These calculated values have been blurred a little, so none is exact

Compound & Space group & Case & Functional & Remark & Result \\
\hline
w-AlN & - & Ca occupying one Al site and a single Ge atom replacing Al on neighbouring sites & approximate HSE06 & - & binding energy of the pair in charge state +2 -0.68 eV \\
zinc-blende GaAs & - & first-neighbour pair formed by a vacancy left by a missing As atom and In at a site normally held by Ga & approximate HSE06 & - & ε(+1/-1) − E_V 0.96 eV \\
monoclinic ZrO2 & - & interstitial Ti carrying total charge +2 & approximate r2SCAN & If the spin changes on the way, to 2 unpaired electrons, the barrier in HSE06 could be as low as 2.35 eV & migration barrier (along [1 0 1]) 3.01 eV \\
zinc-blende ZnTe & - & +3 state of the Cl_Te–V_Te complex & approximate HSE06 & The guest and the vacancy have formal charges of one sign, so they may repel, and be kept together only by the definition; The lowest form's or the saddle's largest moves, in the smaller cell and then in HSE06, add up to over 0.8 Å, so HSE06's value is less sure & hopping barrier for long-range diffusion (in all three dimensions) 0.83 eV \\
quartz (SiO2) & P3221 & C on O's site next to interstitial K & approximate HSE06 & C_O–K_i(+2) may not be converged & +2/+1 level, VBM-referenced 2.04 eV \\
HfZrO4 & Pc & one Sc atom in place of a host Hf atom and substitutional W on the Hf site side by side, an ordered alloy & approximate HSE06 & some electrons of Sc_Hf–W_Hf(-4) may be the host's own; some electrons of Sc_Hf–W_Hf(-5) may be the host's own & -4/-5 ionization level above the VBM 5.3 eV \\
orthorhombic Si2N2O & - & H atom at an interstitial site beside a H atom at an interstitial site & approximate HSE06 & - & transition level above valence band (+2/0) 1.35 eV \\
4H-SiC & - & interstitial C & approximate HSE06 & - & E(-1/-2) − E_VBM 2.99 eV \\
BN & F-43m & Ar interstitial carrying total charge 0, zinc-blende & approximate r2SCAN & - & energy barrier for diffusion (excluding formation) (in all three dimensions) 1.52 eV \\
α-Al2O3 & - & V_Al-V_O complex & approximate HSE06 & - & charge transition level (0/-1) below the conduction band minimum 6.6 eV \\
hexagonal La2O3 & - & Si on La's site next to a vacancy of O & approximate HSE06 & - & binding energy for Si_La(+1) + v_O(+1) → Si_La–v_O(+2) 0.26 eV \\
GaN & P63mc & Ge atom at an interstitial site in charge state +2, wurtzite & approximate r2SCAN & - & migration barrier (within the (0 0 1) plane) 0.77 eV \\
polar orthorhombic HfO2 & - & Ni_int, q = +2, unpaired electrons: 2 & approximate HSE06 & - & migration barrier (along [0 0 1]) 2.89 eV \\
In2O3 & Ia-3 & -1 state of mobile interstitial Cl, bixbyite & approximate r2SCAN & - & long-range migration barrier (in all three dimensions) 1.6 eV \\
quartz-type GeO2 & - & Mg atom occupying a Ge site & approximate HSE06 & the host may rearrange around Mg_Ge(0); the host may rearrange around Mg_Ge(+1) & +1/0 transition level relative to the CBM (downward) 5.08 eV \\
cubic diamond (C) & - & B on C's site next to Si on C's site & approximate HSE06 & - & 0/-1 level relative to the VBM 1.67 eV \\
zircon, ZrSiO4 & - & La-on-Zr substitution with Y on the Zr sublattice as its nearest neighbour & approximate HSE06 & a lower state of La_Zr–Y_Zr(+1) may be missing & transition level for +1/0 relative to the VBM 0.23 eV \\
beta-Ga2O3 & C2/m & 1NN complex of one Zr atom in place of a host Ga atom with the O_i defect & approximate HSE06 & - & binding energy with the Fermi level at the conduction band's bottom 2.22 eV \\
beta-Si3N4 & - & Al on Si's site next to C on Si's site & approximate HSE06 & - & stabilization energy of the pair in Al_Si(-1) + C_Si(0) → Al_Si–C_Si(-1) -0.01 eV \\